Q: What does ML-r²SCANh give for Sr3Ga2Sb4 in C2/c (remark: without LO-TO splitting)?
A: The highest zone-center phonon is 210 cm⁻¹.

Q: What does ML-r²SCAN+rVV10 give for C6H2PO2F5 in P21 (remark: without LO-TO splitting)?
A: The highest zone-center phonon is 2666 cm⁻¹.

Task: estimate the ML-r2SCAN result for BaZrGe2O7 in C2 (remark: without LO-TO splitting).
Answer: highest zone-center phonon 873 cm⁻¹

Task: estimate the ML-r²SCAN+rVV10 result for Ag2ZnGeTe4 in I-4 (remark: without LO-TO splitting).
Answer: highest zone-center phonon 214 cm⁻¹

Q: What does ML-r²SCAN+rVV10 give for Cd3MnTe4 in P-43m (remark: without LO-TO splitting)?
A: The highest zone-center phonon is 178 cm⁻¹.

Task: estimate the ML-r2SCAN result for CaMg2Al2N4 in Cm (remark: without LO-TO splitting).
Answer: highest zone-center phonon 785 cm⁻¹

Q: What does ML-r2SCAN give for Ba6YZn3InPt in Pnma (remark: without LO-TO splitting)?
A: The highest zone-center phonon is 168 cm⁻¹.

Task: estimate the ML-r²SCAN+rVV10 result for RbGaSe3 in P21 (remark: without LO-TO splitting).
Answer: highest zone-center phonon 300 cm⁻¹

Q: What does ML-r2SCAN give for ordered W0.5Mo0.5O3 in P-6 (remark: without LO-TO splitting)?
A: The highest zone-center phonon is 1060 cm⁻¹.

Q: What does ML-r2SCAN give for CsY(TeO4)2 in I-4 (remark: without LO-TO splitting)?
A: The highest zone-center phonon is 792 cm⁻¹.

Q: What does ML-r2SCAN give for CrGaSe3 in Pnma (remark: without LO-TO splitting)?
A: The highest zone-center phonon is 303 cm⁻¹.

Q: What does ML-r2SCAN give for Sr2LaCa2SnO8 in P4/mbm (remark: without LO-TO splitting)?
A: The highest zone-center phonon is 677 cm⁻¹.